Estimates, from a fitted model

Columns: ML-estimated band gap [eV]; ML-estimated bulk modulus [GPa]
CuAl0.62Ga0.38Te2: 1.62 52
ZnK2Ge3Se8: 2.31 20.7
HgGdRbTe3: 1.73 22.7
P2AgSi3: 1.12 85
GaP0.23Sb0.77: 0.92 64
Li2Rh0.08Co0.92Sn3S8: 1.32 49.2
Eu2Cu3CsSe5: 1.10 41.6
Al4Bi2S11Sn2: 1.64 32.4